{"formula": "NaZrSbS5", "sg": "No. 2", "xc": "ML-r2SCAN+rVV10", "formation energy [eV per atom]": -1.06}
{"formula": "Au(111) bonded to YVO4(110) (zircon structure)", "xc": "ML-r2SCAN+rVV10", "remark": "this method failed a lab check", "work of separation [J/m^2]": 0.49}
{"formula": "Lu2NbAsO8", "sg": "No. 33", "xc": "ML-r2SCAN+U and HSE06", "ε∞": 4.10}
{"formula": "amorphous Hf72Zr22Mo6 oxide", "xc": "ML-r2SCAN+rVV10", "remark": "a learned potential made the glass", "elastic modulus (E) [GPa]": 141}
{"formula": "Pmmn Ag3Sn(100) on P4/mbm Hf3Si2(100)", "xc": "ML-r2SCAN+rVV10", "remark": "this method failed a lab check", "work of separation [J/m^2]": 2.62}
{"formula": "CdNpF6", "sg": "No. 21", "xc": "ML-r2SCAN+U and HSE06", "ε∞": 2.34}
{"formula": "Sc12Sn2GeSe12", "sg": "No. 160", "case": "neutral Se-site vacancy, Se-rich", "xc": "ML-r2SCAN+rVV10", "formation energy [eV]": 4.30}
{"formula": "Zn2In6Ni3Rh4", "sg": "No. 198", "xc": "ML-DFT-r2SCAN", "resistivity ρ at 300 K [μΩ cm]": 30.6}
{"formula": "Au4Hf3", "sg": "P4/mmm", "xc": "ML-DFT-r2SCAN", "compression modulus [GPa]": 158}
{"formula": "MgCaMn2In2H2", "sg": "No. 51", "xc": "ML-DFT-HSE06", "predicted bandgap [eV]": 0.00}
{"formula": "Zn0.51Ga0.41Hf0.08O1.285 glass", "xc": "ML-DFT-r2SCAN", "remark": "a learned potential made the glass", "dielectric constant κ (static)": 13.0}
{"formula": "Nb0.35La0.28Te0.06Se0.31 glass", "xc": "ML-r2SCAN with HSE06's shift", "remark": "a learned potential made the glass; this method failed a lab check", "predicted Tauc gap [eV]": 2.32}
{"formula": "amorphous Ti70Ge23Sc7 oxide", "xc": "ML-DFT-r2SCAN", "remark": "a learned potential made the glass", "energy of formation [eV per atom]": -2.69}
{"formula": "(110)-oriented V4Ni5Sb5 surface", "sg": "No. 82", "xc": "ML-RPBE", "nitrogen adsorption energy calculated with the RPBE functional [eV]": -0.77}
{"formula": "W7Se10S12", "sg": "P1", "case": "(010) surface", "xc": "ML-r2SCAN+rVV10", "ionization energy [eV]": 5.31}
{"formula": "TlO2", "sg": "Pnnm", "xc": "ML-DFT-r2SCAN", "remark": "without LO-TO splitting", "maximum zone-center phonon frequency (no LO-TO splitting) [cm^-1]": 772}
{"formula": "ScCu on CdZnTe2(001)", "xc": "ML-DFT-r2SCAN", "interfacial energy [J/m^2]": -0.49}
{"formula": "(010)-oriented Zr5Co3 surface", "sg": "No. 11", "xc": "ML-DFT-r2SCAN", "WF [eV]": 3.74}
{"formula": "Ag2GaCrF8", "sg": "No. 65", "xc": "ML-r2SCAN+U", "conduction-band effective mass [m₀]": 0.77}
{"formula": "PuFe2P2", "sg": "I4/mmm", "case": "(001) surface", "xc": "ML-RPBE", "nitrogen adsorption energy calculated with the RPBE functional [eV]": -0.95}
{"formula": "ZnAlPSe", "sg": "Pna21", "xc": "ML-r2SCAN+rVV10 and PBEsol+U", "ε∞": 7.32}
{"formula": "tricalcium aluminate", "sg": "No. 12", "xc": "ML-DFT-HSE06", "predicted bandgap [eV]": 5.00}
{"formula": "CaPdV2O8", "sg": "No. 12", "xc": "ML-DFT-r2SCAN", "ε∞": 5.06}
{"formula": "Sr2TiO4(001)/TlCl(100) heterojunction", "xc": "ML-r2SCAN+rVV10 with HSE06 band edges", "Ev(film) - Ev(substrate) [eV]": -0.16}
{"formula": "TiP/AlN(0001) Schottky junction", "xc": "ML-r2SCAN with HSE06 band edges", "remark": "this method failed a lab check", "Schottky barrier height for electrons [eV]": 2.70}
{"formula": "Hf2TeS6", "sg": "No. 12", "case": "Zr-for-Hf substitution", "xc": "ML-r2SCAN+rVV10 with HSE06 band edges", "remark": "further charges may be stable", "acceptor ionization energy (0/-1) [eV]": 1.83}
{"formula": "ordered Al0.8Ga0.2As", "sg": "No. 44", "xc": "ML-r2SCAN+rVV10", "compression modulus [GPa]": 78}
{"formula": "(101)-oriented Sr4CaGe3 surface", "sg": "No. 140", "xc": "ML-DFT-r2SCAN", "WF [eV]": 2.71}
{"formula": "C16F6O8Sr2", "sg": "No. 5", "xc": "ML-r2SCAN+rVV10", "effective mass of a hole (m*h) [m₀]": 8.3}
{"formula": "BaO", "sg": "Fm-3m", "case": "Ba migration by the interstitial mechanism, charge: 2, path: the easiest", "xc": "ML-r2SCAN on a learned potential's paths", "migration energy barrier [eV]": 0.25}
{"formula": "Y6Ge2SiSe3", "sg": "No. 12", "case": "neutral Ge-site vacancy, Ge-rich", "xc": "ML-r2SCAN+rVV10", "formation energy [eV]": 2.34}
{"formula": "Zr5Pb3/SiGe(001) Schottky junction", "xc": "ML-r2SCAN with HSE06 band edges", "remark": "this method failed a lab check", "Schottky barrier height for electrons [eV]": 0.50}